A fitted model's guesses for possibly hypothetical materials (not simulated directly)

Ti6Al3Cr3O22 (P6_3mc, hexagonal) was studied in ML-r²SCAN+U, where its shear elastic modulus equals 101 GPa.
The (130) surface of BaCdTe2 (Pmc21) (from the bulk band edges) was studied in ML-HSE06 hybrid DFT, where its ionization energy equals 4.91 eV.
Within ML-r2SCAN meta-GGA, Ba7Pa4WF44 (P1, triclinic) is found to have a formation energy from the elements of -3.72 eV atom⁻¹.
Within ML-r²SCAN+rVV10, a-(TiO2)0.595(ZrO2)0.379(Ta2O5)0.026 (remark: a learned potential made the glass) is found to have a tensile modulus of 128 GPa.
monolayer PtSe2 on Tl(10-10) was studied in ML-r²SCAN+rVV10 with HSE06 band edges (remark: this method failed a lab check), where its n-SBH equals 0.62 eV.
Within ML-r2SCAN meta-GGA, Na4ZrMo4O16 (I41/a) is found to have an estimated band-gap energy of 4.00 eV.
Within ML-r2SCAN meta-GGA, La2CuScS5 (Cmc21) is found to have a bulk modulus of 79 GPa.
Within ML-r²SCAN+rVV10, a Pd(100) contact to single-layer ZrS2 is found to have an unrelaxed work of adhesion of 1.79 J/m^2.